Task: estimate the ML-HSE06 hybrid DFT result for the (100) Li8K8PoTe4Se3 surface [Pc] (from the bulk band edges).
Answer: ionization potential 3.61 eV

Task: estimate the ML-r2SCAN meta-GGA result for InBi2O4Cl [P4/mmm].
Answer: electronic dielectric permittivity ε_el (r2SCAN meta-GGA) 5.20

Q: What does ML-r2SCAN meta-GGA give for amorphous Ta59N41 oxide (remark: a learned potential made the glass)?
A: The zero-frequency dielectric constant is 17.6.

Task: estimate the ML-r2SCAN+rVV10 result for the Ca(OH)2 homobilayer (remark: this method failed a lab check).
Answer: ideal work of separation 0.461 J/m2

Task: estimate the ML-r2SCAN meta-GGA result for a dilute Zn impurity in face-centered cubic Pd.
Answer: solution energy relative to the elemental solute -1.49 eV

Q: What does an ML model of an optimally tuned hybrid with spin-orbit coupling give for ZrKRbBr6 [P-31c]?
A: The estimated bandgap energy is 5.93 eV.

Task: estimate the ML-r2SCAN+rVV10 with HSE06 band edges result for R-3m MgCN2(01-12) with a Cm AlGa3N4(010) [wurtzite (11-20)] overlayer.
Answer: valence band offset of the film with respect to the substrate 0.51 eV

Q: What does ML-r2SCAN meta-GGA give for the (10-11) Nb2Hf3Ge3 surface [P63/mcm]?
A: The vacuum work function is 3.68 eV.

Task: estimate the ML-r2SCAN meta-GGA result for GaScS2 [R3m].
Answer: high-frequency dielectric constant 9.2

Task: estimate the ML-r2SCAN meta-GGA result for AgNi3Sr2As4 [P-4m2].
Answer: estimated bandgap energy 0.00 eV

Q: What does ML-r2SCAN+rVV10 give for the (010) Bi2PbCs3 surface [Ibam]?
A: The vacuum work function is 1.98 eV.

Task: estimate the ML-r2SCAN with HSE06 band edges result for fluorine on the oxygen site (F_O) in MgSr3Sb2O9 [P63/mmc] (remark: further charges may be stable).
Answer: (+1/0) defect level above the top of the valence band 3.92 eV

Task: estimate the ML-r2SCAN meta-GGA result for AuPdY [P-62m].
Answer: shear elastic modulus 29.4 GPa

Task: estimate the ML-r2SCAN meta-GGA result for a neutral germanium vacancy (V_Ge) in Bi2GeO5 [C2/m] (Ge-rich).
Answer: ΔE_f 7.84 eV

Q: What does ML-r2SCAN meta-GGA give for CaZnY [P63/mmc]?
A: The electron-phonon resistivity at 300 K is 61 micro-ohm cm.

Q: What does ML-G0W0 with spin-orbit coupling give for Cs2SeO [Imm2]?
A: The estimated bandgap energy is 3.69 eV.